Output of a DFT surrogate for materials that may not exist (not calculations)

Ti (P6/mmm), Ru as a dilute alloying solute by ML-r2SCAN -> heat of solution with respect to the pure elemental solute -0.37 eV
Mo (Im-3m), dilute Hf solute by ML-r2SCAN -> heat of solution with respect to the pure elemental solute -0.46 eV
Rh, Cu as a dilute alloying solute by ML-r2SCAN -> heat of solution with respect to the pure elemental solute 0.30 eV
Zr (P6₃/mmc), Ba as a dilute alloying solute by ML-r2SCAN -> heat of solution with respect to the pure elemental solute 2.42 eV